Machine-learning estimates, not calculations

## Ta2Ni(110) [I4/mcm] on top of InP(111)B [F-43m]
ML-r2SCAN+rVV10 results
remark: this method failed a lab check: work of separation
work of separation W_sep: 3.66 J m⁻²

## Pnma ZrGe(001) on Fm-3m Pt(110)
ML-r2SCAN+rVV10 results
work of separation W_sep: 4.22 J m⁻²

## MoO3(100)–Co(0001) interface
ML-r2SCAN+rVV10 results
remark: this method failed a lab check: a work of adhesion's change between two substrates
work of separation W_sep: 1.35 J m⁻²

## LaZn(100) [Pm-3m] on top of Hf(10-10) [P63/mmc]
ML-r2SCAN+rVV10 results
work of separation W_sep: 2.9 J m⁻²

## Rh(110) [Fm-3m] on top of K3Bi(0001) [P63/mmc]
ML-r2SCAN+rVV10 results
remark: this method failed a lab check: work of separation
work of separation W_sep: 1.52 J m⁻²

## TiH2(101) [I4/mmm] on top of Tc(10-11) [P63/mmc]
ML-r2SCAN+rVV10 results
work of separation W_sep: 3.96 J m⁻²

## P63/mmc Ti2GaN(0001) on F-43m GaAs(111)A
ML-r2SCAN+rVV10 results
remark: this method failed a lab check: work of separation
work of separation W_sep: 2.9 J m⁻²

## Pd7Se2(001) [P21/c] on top of PbI2(0001) [P63mc] [4H polytype]
ML-r2SCAN+rVV10 results
remark: this method failed a lab check: work of separation
work of separation W_sep: 0.47 J m⁻²

## PdTe2(0001) [P-3m1] on top of Bi2O2S(021) [Pnnm]
ML-r2SCAN+rVV10 results
remark: this method failed a lab check: work of separation
work of separation W_sep: 0.37 J m⁻²

## CoGa(110) [Pm-3m] on top of RbLaS2(10-14) [R-3m]
ML-r2SCAN+rVV10 results
remark: this method failed a lab check: work of separation
work of separation W_sep: 0.75 J m⁻²

## Sn(110) [I41/amd] on top of Cu3VSe4(100) [P-43m]
ML-r2SCAN+rVV10 results
remark: this method failed a lab check: work of separation
work of separation W_sep: 0.83 J m⁻²

## I-42d CuInSe2(110) on P4mm BaTiO3(110)
ML-r2SCAN+rVV10 results
work of separation W_sep: 1.04 J m⁻²

## TiRe(110) [Pm-3m] on top of Cu2HgSiTe4(110) [I-42m]
ML-r2SCAN+rVV10 results
remark: this method failed a lab check: work of separation
work of separation W_sep: 2.37 J m⁻²

## LaPt2(110) [Fd-3m] on top of Pt(110) [Fm-3m]
ML-r2SCAN+rVV10 results
work of separation W_sep: 4.43 J m⁻²

## R-3m Ba2NF(01-12) on F-43m ZnSe(111)A
ML-r2SCAN+rVV10 results
work of separation W_sep: 0.57 J m⁻²

## Fm-3m Au(111) on R-3m RbNdS2(10-14)
ML-r2SCAN+rVV10 results
remark: this method failed a lab check: work of separation
work of separation W_sep: 0.75 J m⁻²

## MgF2(101) [P42/mnm] on top of InPO4(010) [Cmcm]
ML-r2SCAN+rVV10 results
work of separation W_sep: 0.63 J m⁻²

## ZrSi2(001) [Cmcm] on top of Er2O2Se(0001) [P-3m1]
ML-r2SCAN+rVV10 results
remark: this method failed a lab check: work of separation
work of separation W_sep: 1.45 J m⁻²

## Li(111) [Im-3m] on top of Pd3B(010) [Pnma]
ML-r2SCAN+rVV10 results
work of separation W_sep: 2.94 J m⁻²

## R-3 TiNb3O6(10-11) on Fm-3m MgSe(100)
ML-r2SCAN+rVV10 results
work of separation W_sep: 0.99 J m⁻²

## Au(100) [Fm-3m] on top of CaPdF6(11-20) [R-3]
ML-r2SCAN+rVV10 results
remark: this method failed a lab check: work of separation
work of separation W_sep: 1 J m⁻²

## Li(100) [Im-3m] on top of SiC(100) [F-43m]
ML-r2SCAN+rVV10 results
remark: this method failed a lab check: work of separation
work of separation W_sep: 3.66 J m⁻²

## CuInSe2(110) [I-42d] on top of PtP2(110) [Pa-3]
ML-r2SCAN+rVV10 results
work of separation W_sep: 1.52 J m⁻²

## BiTi8O7(010) [Cmmm] on top of Pt2Si(100) [I4/mmm]
ML-r2SCAN+rVV10 results
work of separation W_sep: 2.6 J m⁻²